At the ML-r2SCAN+rVV10 shifted to the HSE06 gap level, SrHo2S4 in Pnma shows a n_∞ of 2.35.

At the ML-r2SCAN+rVV10 shifted to the HSE06 gap level, CsHg₂O₂I in No. 180 shows a n_∞ of 2.02.

At the ML-r2SCAN shifted to the HSE06 gap level, KScS₂ in No. 166 shows a n_∞ of 2.25.

According to ML-r2SCAN+rVV10 shifted to the HSE06 gap, C₁₆H₁₄CoF₂O₅ in No. 2 has a n_∞ of 1.70.

At the ML-r2SCAN+U shifted to the HSE06 gap level, Be₂Cr₂Cu₅Ru₂O₁₃ in No. 91 shows a n_∞ of 2.65.

According to ML-r2SCAN shifted to the HSE06 gap, SrMo₂O₇ in No. 127 has a n_∞ of 1.93.

According to ML-r2SCAN+rVV10 shifted to the HSE06 gap, CH3NiO3 in Pna21 has a n_∞ of 1.66.

According to ML-r2SCAN+rVV10 shifted to the HSE06 gap, Ho₃BTe₆ in No. 2 has a n_∞ of 3.04.

According to ML-r2SCAN+rVV10 shifted to the HSE06 gap, Cs₃LiZr₃Cu₃AsSe₁₁ in No. 2 has a n_∞ of 2.78.

At the ML-r2SCAN shifted to the HSE06 gap level, ErCu(TeO3)2Cl in P21/c shows a n_∞ of 1.93.

According to ML-r2SCAN+rVV10 shifted to the HSE06 gap, CuSbI in No. 12 has a n_∞ of 3.13.

At the ML-r2SCAN+rVV10 shifted to the HSE06 gap level, Cs₇TaP₄ in No. 31 shows a n_∞ of 2.43.